Surrogate-model predictions for materials that may not exist (not first-principles results)

Within ML-r2SCAN with HSE06 band edges, F on Se's site in Na2PtSe2 [Cmc21] (remark: further charges may be stable) is found to have an acceptor ionization energy (0/−) of 1.01 eV.